# Properties predicted by machine learning (not calculations)

When non-crystalline Te₀.₃₅As₀.₂₅S₀.₁₆Ge₀.₁₅Ga₀.₀₉ is calculated with ML-HSE06 (remark: a learned potential made the glass), the predicted gap without tail states is 1.57 eV.
We ran ML-HSE06 + SOC on Si₀.₂₅Ge₀.₆₅₆₂₅Sn₀.₀₉₃₇₅/SiGe (Ge fraction 0.28125) grown on Si₀.₂₅Ge₀.₇₅(001) (remark: this method failed a lab check) and found that its valence band offset (first layer relative to the second layer) is 0.49 eV.
When P4132 Ta3Al2C(100) on Pnma SrZrO3(001) is calculated with ML-r2SCAN+rVV10 (remark: this method failed a lab check), the W_sep is 2.25 J m⁻².
We ran ML-r2SCAN+U on Sr₂Ti₂V₃Sn₃O₁₈ [P1̄] and found that its B_0 is 108 GPa.